Surrogate-model predictions.

With ML-r²SCAN, we obtain for ZrPd2 (#62) a r.m.s. Fermi speed of 3.48 ×10⁵ m/s.
Calculations on Ag5S2Cl2 (Pmmn) with ML-r²SCAN yield a r.m.s. Fermi speed of 3.48 ×10⁵ m/s.
With ML-r²SCAN, we obtain for Ca4Tl12In7Ga21Sn4 (#44) a r.m.s. Fermi speed of 6.72 ×10⁵ m/s.
With ML-r²SCAN, we obtain for Sc2Ge (#194) a r.m.s. Fermi speed of 3.17 ×10⁵ m/s.
With ML-r2SCAN+rVV10, we obtain for BiIrSe (#31) a r.m.s. Fermi speed of 3.20 ×10⁵ m/s.
Calculations on BaZr2Te4 (#63) with ML-r²SCAN yield a r.m.s. Fermi speed of 2.68 ×10⁵ m/s.
With ML-r2SCAN+rVV10, we obtain for Cs2Ba17Ir2Pd6 (#5) a r.m.s. Fermi speed of 2.52 ×10⁵ m/s.
With ML-r²SCAN, we obtain for La5Si (#65) a r.m.s. Fermi speed of 3.38 ×10⁵ m/s.
With ML-r²SCAN, we obtain for Ca9Ag4Ge2B2 (P42/m) a r.m.s. Fermi speed of 2.99 ×10⁵ m/s.
Calculations on Ti2MoIn (#225) with ML-r²SCAN yield a r.m.s. Fermi speed of 3.63 ×10⁵ m/s.
With ML-r2SCAN+rVV10, we obtain for Y4NOSe2 (#10) a r.m.s. Fermi speed of 4.90 ×10⁵ m/s.
With ML-r²SCAN, we obtain for BaSr5In3Ag5Sn4 (#160) a r.m.s. Fermi speed of 3.80 ×10⁵ m/s.
Calculations on Ca2Pd4ZnSi3 (P-4m2) with ML-r²SCAN yield a r.m.s. Fermi speed of 5.86 ×10⁵ m/s.
With ML-r²SCAN, we obtain for PtInAu2 (#123) a r.m.s. Fermi speed of 8.1 ×10⁵ m/s.
With ML-r²SCAN, we obtain for Li6Mg4Cu5Si4W3 (#44) a r.m.s. Fermi speed of 4.71 ×10⁵ m/s.
Calculations on Pt3Te8 (P42212) with ML-r²SCAN yield a r.m.s. Fermi speed of 4.75 ×10⁵ m/s.